{"compound": "Hf3GeB4", "space_group": "Pnma", "method": "ML-DFT-r2SCAN", "interband ε2 (0.5 eV)": 52}
{"compound": "VPt₆In", "space_group": "P4/mmm, No. 123", "method": "ML-DFT-r2SCAN", "Debye temperature [K]": 292}
{"compound": "InBi₂", "space_group": "I4/mmm, No. 139", "method": "ML-r2SCAN+rVV10", "interband ε2 (1.25 eV)": 36.8}
{"compound": "Ti3MoIn2", "space_group": "Cmmm", "method": "ML-DFT-r2SCAN", "resistivity times mean free path along best axis [×10⁻¹⁶ Ω m²]": 34.5}